Calculated results with some random noise added

## baddeleyite-type HfO2, pair made of Nb replacing Hf and Si replacing Hf
approximate HSE results
transition level above valence band (+1/0): 4.41 eV

## monoclinic HfZrO4 (No. 7), pair made of Mg replacing Hf and W replacing Hf, ordered alloy
approximate HSE results
binding energy (positive if they attract) (Mg_Hf(-2) + W_Hf(-1) → Mg_Hf–W_Hf(-3)): -0.34 eV

## wurtzite GaN (P63mc), Be on Ga's site next to Be on Ga's site
approximate HSE results
remark: the host may rearrange around Be_Ga–Be_Ga(+1)
transition level above valence band (+1/-1): 0.43 eV

## monoclinic Al2O3 (No. 12), migration of the Ru interstitial, θ-phase, charge state +1, unpaired electrons: 1
approximate HSE results
migration barrier (along [0 1 0]): 0.81 eV